At the ML-r²SCAN level, amorphous Bi69Si16Sc15 oxide (remark: a learned potential made the glass) shows a formation energy of -1.97 eV per atom.

According to ML-r²SCAN, amorphous Pd55Al45 oxide (remark: a learned potential made the glass) has a formation energy of -2.15 eV per atom.

At the ML-r2SCAN+D3 level, Ge–Si–Sb–Se–S glass (22 at.% Ge, 15 at.% Si, 10 at.% Sb, 13 at.% Se and 40 at.% S) (remark: a learned potential made the glass) shows a formation energy of -0.31 eV per atom.

According to ML-r²SCAN, amorphous Al46Si27La17Ta10 oxide (remark: a learned potential made the glass) has a formation energy of -3.17 eV per atom.

According to ML-r²SCAN, AlSiYOx glass (Al:Si:Y = 45:34:21) (remark: a learned potential made the glass) has a formation energy of -3.20 eV per atom.

According to ML-r²SCAN, amorphous La51Si43Mg6 oxide (remark: a learned potential made the glass) has a formation energy of -3.39 eV per atom.

At the ML-r²SCAN level, AlSrSiOx glass (Al:Sr:Si = 72:22:6) (remark: a learned potential made the glass) shows a formation energy of -3.18 eV per atom.

At the ML-r2SCAN+D3 level, Si–Sb–Se–S glass (15 at.% Si, 21 at.% Sb, 30 at.% Se and 34 at.% S) (remark: a learned potential made the glass) shows a formation energy of -0.36 eV per atom.